Estimates only: a machine-learned model predicted what each named method would give, and no value below is a calculation or measurement. Some random noise has been added.

The short answer is that the ML-estimated hybrid DFT (HSE06) E_bind for neutral defects (positive = bound) for carbon replacing oxygen next to gallium replacing beryllium (C_{O}–Ga_{Be}) in wurtzite BeO (P6_3mc) is 5.6 eV.
The table lists the ML-estimated hybrid DFT (HSE06) pair binding energy (neutral pair from neutral constituents, energy released on pairing) for the (P_N + Na_i) complex in c-boron nitride as about 1.1 eV.
Estimated binding energy (positive if they attract) (between neutral defects) for interstitial copper next to interstitial nickel in wurtzite ZnO (P6_3mc, No. 186) (ML-estimated hybrid DFT (HSE06)): 1.25 eV.
The E_bind (isolated defects minus complex) for neutral pair from neutral constituents that ML-estimated hybrid DFT (HSE06) assigns to a C_N-Au_i pair in wurtzite AlN is 2.20 eV.
Note on a Sb-for-Zn substitution neighboring a Nb-for-In substitution in InGaZnO₄ (#10, alloy in an ordered configuration): binding energy (positive if they attract) (between neutral defects) with ML-estimated hybrid DFT (HSE06) is about 0.3 eV.
Entry for As on S's site next to Sn on Mo's site in 2H-MoS2 (P63/mmc): ML-estimated hybrid DFT (HSE06) E<sub>b</sub> (positive means attraction) for neutral defects = 0.1 eV.
Note on a pair made of a H dopant on a S site and a Cl dopant on a S site in 2H-molybdenum disulfide (P6₃/mmc, #194): binding energy (positive if they attract) (between neutral defects) with ML-estimated hybrid DFT (HSE06) is 0.86 eV.
Q: What is the ML-estimated hybrid DFT (HSE06) Eb (energy cost of separating the pair) for neutral defects for the Ag_Ga–Au_Ga center in alpha-gallium nitride? A: 1.3 eV.
ML-estimated hybrid DFT (HSE06) E_b (energy cost of separating the pair) for neutral defects for a complex of Be at the Ti position and the F interstitial in rutile titania (P4₂/mnm): 1.3 eV.
When Si on the S sublattice paired with an adsorbed Sc atom at nearest-neighbour distance in 1L-WS2 (remark: all defects neutral) is treated with ML-estimated hybrid DFT (HSE06), the binding energy is 2.7 eV.
What does ML-estimated hybrid DFT (HSE06) give for the binding energy E<sub>b</sub> for neutral pair from neutral constituents (positive if bound) of substitutional chlorine on the oxygen site neighboring a missing oxygen atom in rocksalt MgO? 0.5 eV.
Result for Ga on B's site next to Se on As's site in cubic BAs (F-43m), ML-estimated hybrid DFT (HSE06) level, binding energy (positive if they attract) (between neutral defects): 0.9 eV.
[ML-estimated hybrid DFT (HSE06)] The binding energy (positive if they attract) (between neutral defects) for S on As's site next to interstitial W in zinc-blende AlAs (F-43m) is 0.4 eV.
The ML-estimated hybrid DFT (HSE06) result for the E$_{b}$ for neutral pair from neutral constituents (positive = bound) of selenium substituting for tellurium paired with the boron interstitial (Se$_{\mathrm{Te}}$–B$_{\mathrm{i}}$) in zinc-blende ZnTe is 0.8 eV.
The ML-estimated hybrid DFT (HSE06) result for the complex binding energy (sum of the two neutral formation energies minus that of the neutral pair) of 1L-MoS2 containing a vacant Mo site and a single Pt atom replacing Mo as nearest neighbours is about 1.0 eV.
Property: complex binding energy for neutral defects (energy released on pairing); system: As at the Hf position paired with a Mn interstitial defect (As(Hf)–Mn(i)) in monoclinic hafnia (P21/c); ML-estimated hybrid DFT (HSE06) value: 2.19 eV.
For a Ni dopant on a Ti site adjacent to the Ru interstitial in antiferrodistortive strontium titanate, the E_bind (neutral pair from neutral constituents, > 0 is attractive) expected from ML-estimated hybrid DFT (HSE06) is 4.7 eV.
